These calculated values have been blurred a little, so none is exact.

The value we adopt for the approximate r2SCAN segregation energy at the deepest site of Al in Ru at 600 K is about -0.20 eV.
The short answer is that the approximate r2SCAN segregation energy at the deepest site for Te in hcp Co at 550 K is -0.4 eV.
Note that the approximate r2SCAN segregation energy at the deepest site for the H impurity in W at T = 700 K is -1.5 eV.
Note on the N impurity in Ag at T = 400 K: segregation energy at the deepest site with approximate r2SCAN is -0.7 eV.
System: Ca in Au at 900 K; functional: approximate r2SCAN; segregation energy at the deepest site: about -0.49 eV.
In the approximate r2SCAN description of Rh in Mo at 400 K, the segregation energy at the deepest site is about -2.11 eV.
Next is the Bi impurity in Al at T = 700 K, where approximate r2SCAN puts the segregation energy at the deepest site at about -1.12 eV.
Q: What is the approximate r2SCAN segregation energy at the deepest site for As in Cu at 800 K? A: about -0.6 eV.
For the O impurity in Au at T = 550 K, approximate r2SCAN gives the segregation energy at the deepest site as about -0.7 eV.
The approximate r2SCAN segregation energy at the deepest site for the Ge impurity in Rh at T = 850 K is about -0.59 eV.
What does approximate r2SCAN give for the segregation energy at the deepest site of Cr in Ti at 450 K? -0.3 eV.
In this work, the segregation energy at the deepest site for the Ga impurity in Ti at T = 750 K at the approximate r2SCAN level is 0.02 eV.
Entry for the Sb impurity in Ta at T = 750 K: approximate r2SCAN segregation energy at the deepest site = about -0.4 eV.
For Pd in Cu at 550 K, the segregation energy at the deepest site at the approximate r2SCAN level of theory is -0.4 eV.
The approximate r2SCAN value of the segregation energy at the deepest site for vanadium in Ni at 850 K is about -0.29 eV.
Entry for the Ga impurity in Pt at T = 800 K: approximate r2SCAN segregation energy at the deepest site = -0.68 eV.
